These calculated values have been blurred a little, so none is exact.

What does approximate r2SCAN meta-GGA give for the highest solute-jump saddle-point energy Esp of Mo-vacancy-assisted migration of Mo-site Ni in bcc Mo? 0.59 eV.
System: O-vacancy-assisted migration of O-site Cl in rutile GeO2 (singly positive); functional: approximate r2SCAN meta-GGA; highest solute-jump saddle-point energy Esp: 3.45 eV.
With exchange and correlation described by approximate HSE06 hybrid DFT, the highest solute-jump saddle-point energy Esp for N migration by the vacancy mechanism in HfSiO4 (I41/amd, zircon-type, on O's site, paired with a vacancy of O, charge +1) (remark: In r2SCAN a form with the empty site further from the guest, or the host further rearranged, lies up to 0.4 eV below the lowest compact form) is 1.8 eV.
When Cu-vacancy-assisted migration of Cu-site Ge in fcc Cu is treated with approximate r2SCAN meta-GGA, the highest solute-jump saddle-point energy Esp is 1.30 eV.
Next is Ca migration by the vacancy mechanism in MgO (Fm-3m, rock-salt, on Mg's site, paired with a vacancy of Mg, charge -2), where approximate HSE06 hybrid DFT puts the highest solute-jump saddle-point energy Esp at about 2.22 eV.
The entry for Ti-vacancy-assisted migration of Ti-site Zr in rock-salt TiC (remark: The C atoms round a vacancy of Ti can bond to each other in many ways, of which a search meets only some) records the approximate r2SCAN meta-GGA highest solute-jump saddle-point energy Esp as 5.73 eV.
For Sn-vacancy-assisted migration of Sn-site La in rutile SnO2 (net charge -5) (remark: The guest and the vacancy have formal charges of one sign, so they may repel, and be kept together only by the definition), the highest solute-jump saddle-point energy Esp expected from approximate HSE06 hybrid DFT is about 0.89 eV.
For the highest solute-jump saddle-point energy Esp of Ti-vacancy-assisted migration of Ti-site W in C54 TiSi2 (remark: In r2SCAN the search met a form with two or more host atoms on other elements' sites, 1.3 eV under the path's top), approximate r2SCAN meta-GGA yields 4.68 eV.
System: Ta-vacancy-assisted migration of Ta-site Cu in rock-salt TaC; functional: approximate r2SCAN meta-GGA; highest solute-jump saddle-point energy Esp: about 0.3 eV.
